These calculated values have been blurred a little, so none is exact

α-quartz SiO2 [P3221], Al on Si's site next to C on O's site / approximate HSE06 (remark: Al_Si–C_O(0) has rearranged away from the named sites; Al_Si–C_O(-1) is lower with its parts further apart) / acceptor ionization energy (0/-) 4.25 eV
GeO2 [P3121], N migration by the vacancy mechanism, α-quartz, on O's site, paired with a vacancy of O, charge -1 / approximate r2SCAN (remark: At the highest saddle the closed shell isn't the lowest electronic state) / migration barrier in all three dimensions 3.31 eV
ZnTe (zinc telluride) [F$\bar{4}$3m], interstitial tantalum diffusion, zinc-blende, +2 charge state, unpaired electrons: 3 / approximate r2SCAN (remark: The search reached its limit of time before it had tried every likely hop, so a lower path is likelier than usual; If the spin changes on the way, to 1 unpaired electrons, the barrier in r2SCAN could be as low as 1.74 eV) / migration barrier in all three dimensions 1.73 eV
diamond (C), magnesium substitutional adjacent to a tin substitutional / approximate HSE06 / E$_{bind}$ for (Mg$_\text{C}$–Sn$_\text{C}$)$^{0}$ from Mg$_\text{C}^{0}$ + Sn$_\text{C}^{0}$ (energy released on pairing) 5.23 eV
Sc2O3 [Ia-3], vanadium migration by the interstitial mechanism, bixbyite, charge +2, unpaired electrons: 3 / approximate HSE06 / migration barrier in all three dimensions 1.98 eV
hexagonal La$_{2}$O$_{3}$, lanthanum-site yttrium adjacent to a lanthanum vacancy / approximate HSE06 (remark: the host may rearrange around Y_La–v_La(0); the host may rearrange around Y_La–v_La(-1)) / (0/-) defect level below the bottom of the conduction band 4.23 eV
diamond-cubic Ge [Fd-3m], S on Ge's site next to Si on Ge's site / approximate HSE06 / (2+/+) defect level above the top of the valence band -0.05 eV
cubic GaAs, gallium-site indium adjacent to an interstitial hydrogen atom / approximate HSE06 / E$_{bind}$ for neutral pair from neutral constituents (energy released on pairing) 0.43 eV
cubic Y$_{2}$O$_{3}$, oxygen-site fluorine adjacent to the oxygen self-interstitial / approximate HSE06 (remark: F_O–O_i(-1) has rearranged away from the named sites) / E$_{bind}$ for (F$_\text{O}$–O$_\text{i}$)$^{-}$ from F$_\text{O}^{+}$ + O$_\text{i}^{2-}$ (energy released on pairing) 2.01 eV
Al [Fm$\bar{3}$m], migration of the Cr$_\text{Al}$–V$_\text{Al}$ pair, fcc / approximate r2SCAN (remark: The lowest form has the vacancy as far from the guest as the definition allows, so they may repel, and be kept together only by the definition) / migration barrier in all three dimensions 1.91 eV
wurtzite GaN [P6$_{3}$mc], gallium-site aluminum adjacent to gallium-site zinc / approximate HSE06 / (0/-) defect level below the bottom of the conduction band 2.7 eV
beta-Si3N4 [P63/m], B on Si's site next to B on Si's site / approximate HSE06 (remark: the host may rearrange around B_Si–B_Si(+1)) / E$_{bind}$ for (B$_\text{Si}$–B$_\text{Si}$)$^{+}$ from B$_\text{Si}^{0}$ + B$_\text{Si}^{0}$ + h⁺ (energy released on pairing) 1.57 eV
anatase TiO2 [I41/amd], Al on Ti's site next to Nb on Ti's site / approximate HSE06 (remark: the host may rearrange around Al_Ti–Nb_Ti(+2); the host may rearrange around Al_Ti(+1)) / E$_{bind}$ for (Al$_\text{Ti}$–Nb$_\text{Ti}$)$^{2+}$ from Al$_\text{Ti}^{+}$ + Nb$_\text{Ti}^{+}$ (energy released on pairing) -0.07 eV
Ga$_{2}$O$_{3}$ (gallium oxide) [C2/m], interstitial fluorine diffusion, β-phase, +1 charge state / approximate HSE06 (remark: The lowest form's or the saddle's largest moves, in the smaller cell and then in HSE06, add up to over 0.8 Å, so HSE06's value is less sure; At the highest saddle the closed shell isn't the lowest electronic state) / E$_{m}$ along [0 1 0] 1.77 eV
4H-SiC, silicon-site arsenic adjacent to carbon-site chlorine / approximate HSE06 / (3+/2+) defect level above the top of the valence band 1.51 eV
ferroelectric orthorhombic HfO$_{2}$, hafnium-site magnesium adjacent to oxygen-site nitrogen / approximate HSE06 (remark: the host may rearrange around Mg_Hf–N_O(+5); Mg_Hf–N_O(+5) may not be converged; the host may rearrange around Mg_Hf(0); the host may rearrange around N_O(+5); N_O(+5) may not be converged) / E$_{bind}$ for (Mg$_\text{Hf}$–N$_\text{O}$)$^{5+}$ from Mg$_\text{Hf}^{0}$ + N$_\text{O}^{5+}$ (energy released on pairing) 3.12 eV